Rough figures, taken from calculations and perturbed at random

Q: What does approximate HSE06 give for a complex of aluminum replacing a hafnium atom and a silicon atom occupying a hafnium site in Hf0.5Zr0.5O2 in hafnia's polar orthorhombic form, with Hf and Zr in alternate (001) planes?
A: The transition level above valence band (0/-1) is 0.55 eV.

Q: What does approximate HSE06 give for the V_As-H_i complex in cubic BAs (F-43m) (remark: v_As–H_i(0) can rearrange into a lower defect; v_As–H_i can rearrange into a lower defect; v_As(0) can rearrange into a lower defect)?
A: The binding energy of the neutral pair is 3.7 eV.

Q: What does approximate HSE06 give for interstitial hydrogen beside a gallium atom occupying an arsenic site in zinc-blende GaAs?
A: The binding energy with pair and constituents neutral is 1.95 eV.

Task: estimate the approximate r2SCAN result for F interstitial in orthorhombic NiSi.
Answer: migration barrier (along [0 1 0]) 0.85 eV

Q: What does approximate HSE06 give for the first-neighbour pair formed by Sr at a site normally held by Hf and a vacancy on the O sublattice in monoclinic HfO2?
A: The defect-pair binding energy for Sr_Hf(-2) + v_O(+2) → Sr_Hf–v_O(0) is 1.82 eV.

Q: What does approximate r2SCAN give for the interstitial As atom in charge state -1 in bulk 2H-WS2 (remark: In r2SCAN a form with the displaced host atom further from the guest, or the host further rearranged, lies up to 0.3 eV below the lowest compact form)?
A: The activation energy for migration (within the (0 0 1) plane) is 0.23 eV.

Task: estimate the approximate HSE06 result for Ge on Si's site next to N on Si's site in silicon.
Answer: binding energy (positive if they attract) (between neutral defects) 0.51 eV

Task: estimate the approximate HSE06 result for interstitial H beside a missing Ca atom in α-CaF2 (remark: v_Ca–H_i(-3) may not be converged).
Answer: complex binding energy for total charge -3 -0.71 eV

Task: estimate the approximate HSE06 result for the F_O-N_O complex in cubic Sc2O3.
Answer: transition level below conduction band (+2/+1) 4.43 eV

Q: What does approximate HSE06 give for the V_Al-H_i complex in rhombohedral LaAlO3 (remark: the host may rearrange around v_Al–H_i(+1))?
A: The binding energy (positive if they attract) (v_Al(0) + H_i(+1) → v_Al–H_i(+1)) is 1.82 eV.

Task: estimate the approximate HSE06 result for a complex of interstitial O and interstitial O in β-Si3N4 (remark: O_i–O_i can rearrange into a lower defect).
Answer: 0/-1 thermodynamic level (from VBM) 2.04 eV

Task: estimate the approximate r2SCAN result for Ga-site B with an adjacent Ga vacancy in charge state -3 in GaSb (zinc-blende).
Answer: migration barrier (in all three dimensions) 2.75 eV